Estimates for ideal, clean interfaces

estimated r2SCAN+rVV10 gives a film of P4_2/mnm CoGa3(111) on I4/mmm WSi2(110) a work of separation of 2.74 J m⁻².
estimated r2SCAN+rVV10 predicts that P4/nmm HfSiS(001) on Pm-3m PrCd(100) has a work of separation of 1.54 J m⁻².